Learned estimates of DFT results:

Formula & Space group & Case & Functional & Remark & Result \\
\hline
Y$_{5}$ScC$_{5}$ & #12 & (001)-oriented surface & ML-DFT (r2SCAN) & - & work function 3.1 eV \\
HfO2 & P43212 & neutral O vacancy, O-rich & ML-DFT (r2SCAN) & - & E$_{form}$ 6.5 eV \\
Ir & Fm-3m & dilute Te solute & ML-DFT (r2SCAN) & - & ΔH$_{sol}$ (elemental solute reference) 2.6 eV \\
In(101)/single-layer WS$_{2}$ junction & - & - & ML-r2SCAN+rVV10 & - & unrelaxed work of adhesion 0.4 J/m² \\
MoSi$_{2}$(110)/single-layer MoSSe (Se side down) junction & - & - & ML-r2SCAN+rVV10 with HSE06 band edges & this method failed a lab check & barrier height Φ$_{Bn}$ 0.7 eV \\
MnS & P212121 & (010) surface, from the bulk band edges & ML-r2SCAN+rVV10 & - & ionization potential (IP) 6.0 eV \\
C$_{2}$H$_{4}$N$_{8}$O$_{6}$ & #2 & - & ML-DFT (r2SCAN) & - & ΔH$_{f}$ 0.0 eV per atom \\
ordered Ga$_{2}$Sn$_{0.25}$Ge$_{1.75}$O$_{7}$ & #1 & - & ML-hybrid DFT (HSE06) & - & predicted E$_{gap}$ 4.4 eV \\
Y$_{2}$O$_{2}$S (yttrium oxide sulfide) & #71 & Zn$_{Y}$ & ML-r2SCAN with HSE06 band edges & further charges may be stable & E(0/-1) - E$_{VBM}$ 0.7 eV \\
Ca2Y2InFeO8 & C2/m & - & ML-r2SCAN+U & - & CBM effective mass 16 m_e \\
amorphous Ni55Zr25P20 & - & - & ML-DFT (r2SCAN) & a learned potential made the glass & dens. 7.5 g/cm³ \\
C12H14N4S2 & P-1 & neutral C vacancy, C-rich & ML-DFT (r2SCAN) & - & E$_{form}$ 0.2 eV \\